{"formula": "C2/m Ni3Sn4(001) with a R-3c NaNO3(0001) overlayer, coincidence cell 2", "xc": "ML-r²SCAN+rVV10", "closest atomic contact across the interface [Å]": 2.05}
{"formula": "Fm-3m SrS(100) with an I4_1/amd YSi2(001) overlayer", "xc": "ML-r²SCAN+rVV10", "closest atomic contact across the interface [Å]": 2.54}
{"formula": "F-43m SiC(111)B with a P2_1/m Pt6Si5(001) overlayer", "xc": "ML-r²SCAN+rVV10", "closest atomic contact across the interface [Å]": 1.89}
{"formula": "I4/mmm Ba2ZrO4(001) with a Fm-3m KCl(100) overlayer, coincidence cell 2", "xc": "ML-r²SCAN+rVV10", "closest atomic contact across the interface [Å]": 2.78}